Estimates for ideal, clean interfaces

ML-predicted r²SCAN+rVV10 run on Pm-3m VRh3(100) on P4/nmm SmSF(001) (remark: this method failed a lab check: work of separation) finished: work of separation = 2.6 J/m²
ML-predicted r²SCAN+rVV10 run on MgAl2O4(100) (Fd-3m)/SnSe(010) (Cmcm) interface finished: work of separation = 0.6 J/m²